Compound; Symmetry; System; Theory; Remark; Result
Ge/Si0.96875Ge0.03125 interface on a (001) GaAs substrate; -; -; ML-HSE06 + SOC; this method failed a lab check; valence-band offset (Ge minus Si0.96875Ge0.03125) 0.6 eV
GaAs(110) on an Ag4SiO4(111) substrate; -; -; ML-r2SCAN+rVV10 with HSE06 band edges; -; valence-band offset (GaAs minus Ag4SiO4) 1.0 eV
Mg2Er4Cs6SeBr20; P-1; (001)-oriented surface; ML-r2SCAN+rVV10; 4f levels left out; ionization potential 6.1 eV
dilithium tartrate (C4H4Li2O6); P-1; -; ML-r2SCAN; -; static dielectric constant 4.3
Zn17Gd2; R-3m; -; ML-r2SCAN; -; B0 94 GPa
InScZnF6; P312; -; ML-PBEsol+U; -; high-frequency dielectric constant 2.7
In0.125Ga0.875As/GaP interface on a (001) GaP substrate; -; -; ML-HSE06 + SOC; this method failed a lab check; valence-band offset (In0.125Ga0.875As minus GaP) 0.8 eV
Sc3FeGaS7; P63; S migration by the vacancy mechanism, charge: -2, path: the easiest; ML-r2SCAN on a learned potential's paths; -; diffusion barrier 1.0 eV
TlSbSe2; R-3m; (0001)-oriented surface, from the bulk band edges; ML-HSE06; -; ionization potential 3.6 eV
SnNi3Cu2P2O11; Cmc2_1; -; ML-r2SCAN+U; -; predicted energy band gap 0.8 eV
Nb2GaC(0001)/CdTe(110); -; -; ML-r2SCAN+rVV10; this method failed a lab check; interface separation energy 2.2 J m-2
BiMg2RbTe; Pnma; (001)-oriented surface, from the bulk band edges; ML-r2SCAN; -; ionization potential 3.1 eV